None of the values below was calculated or measured; each is a machine-learned estimate of what the named method would yield. Some random noise has been added.

The minimum segregation energy (interface minus semiconductor interior, at the most favourable site) obtained with ML-r2SCAN for the TiN/Si(110) interface with the Ni interstitial (remark: an idealized interface) is about -2.6 eV.
Note that the ML-HSE06 interstitial binding energy (relative to the existing neutral cluster and a distant neutral interstitial, positive if bound) for silicon containing interstitial Cu attached to a vacancy whose nearest neighbours include one Zn is about 3.3 eV.
The ML-r2SCAN+rVV10 relaxed interfacial work of separation for the Sn(100)/TiSi2(001) (C49 structure) boundary decorated with an amount of Si equivalent to 2/3 ML (remark: this method has passed no lab check, and failed one on pairs that react) is about 0.93 J/m².
For an extra Nb atom between lattice sites attached to a dopant-vacancy complex of composition Se2V in Ge, ML-HSE06 gives the interstitial trapping energy (energy before capture minus energy after, neutral charge states throughout) as about 2.15 eV.
Going by ML-HSE06, the binding energy of the added interstitial for the Ag_i defect trapped by the vacancy-dopant cluster Sb4V in germanium (remark: all defects neutral) should be about 2.2 eV.
The table lists the ML-HSE06 defect-defect binding energy for substitutional Be and the B interstitial on neighbouring sites in silicon (remark: all defects neutral) as 3.6 eV.
Density functional theory with ML-HSE06 puts the binding energy for the nearest-neighbour pair of interstitial W and the B_i defect in litharge-type SnO (remark: all defects neutral) at -0.2 eV.
With ML-r2SCAN, the relaxed separation work for the Al(111)/rock salt-type HfC(110) junction incorporating O impurities at 9.3e14 cm⁻² (remark: not checked against measurements) is 2.8 J/m².
Going by ML-HSE06, the binding energy (cost of moving the two defects far apart, all species neutral) for a single Cl atom replacing S and an extra Mo atom on the monolayer on neighbouring sites in monolayer WS2 should be 2.5 eV.
As for a layer of Ni(111) on a substrate of KTaO3(110) (cubic perovskite structure) with 0.56 ML of S sandwiched between them (remark: this method failed a lab check: a work of adhesion's change between two substrates), the separation energy per unit area (after relaxation, impurity kept on the side that minimizes the energy) with ML-r2SCAN+rVV10 comes out at 0.33 J/m2.
Property: segregation energy per atom (most stable interface position minus a position inside the semiconductor); system: one Be atom in place of a host Si atom at the interface between Sn and Si(110) (remark: an idealized interface); ML-r2SCAN value: -0.9 eV.
Question: For a film of Rh(111) on β-gallia-type Ga2O3(010) with 8.0 atoms of Cl per square nanometre at the interface (remark: not checked against measurements), what is the interfacial work of separation in ML-r2SCAN? Answer: 0.1 J/m².
The value we adopt for the ML-HSE06 trapping energy (energy released when the neutral cluster binds one more neutral interstitial) of a vacant site bordered by three C in substitutional positions in Ge after capturing the Pt_i defect is 3.04 eV.
The ML-HSE06 data give the neutral-state binding energy for a defect pair in InGaAs2 (P-4m2) with one Nb atom in an interstitial position next to N on the As sublattice as 1.4 eV.
For reference, the ML-r2SCAN interfacial work of separation for a layer of Cu(111) on a substrate of NiSi(011) (MnP structure) with 5.3 atoms of N per square nanometre sandwiched between them (remark: not checked against measurements) is 1.9 J/m2.
In the ML-HSE06 description of the Na_i defect attached to the vacancy-centred In4V cluster in Si (Fd-3m), the trapping energy (energy released when the neutral cluster binds one more neutral interstitial) is 0.8 eV.
Property: work of separation (relaxed separated slabs minus the joined interface, per unit area, with the impurity on its preferred side); system: an interface holding H impurities at 8.2e14 cm⁻² between Ag(111) and baddeleyite-type HfO2(111) (remark: this method failed a lab check: a work of adhesion's change between two substrates); ML-r2SCAN+rVV10 value: about 0.7 J/m².
The best-site segregation energy obtained with ML-r2SCAN for one S atom in place of a host Si atom sitting between the YGe film and the Si(111) surface (remark: an idealized interface) is -1.7 eV.
